Output of a DFT surrogate for possibly hypothetical materials (not first-principles results)

When Ta(110) deposited on Sb2O3(100) is calculated with ML-r²SCAN+rVV10 with HSE06 band edges, the electron Schottky barrier is 1.08 eV.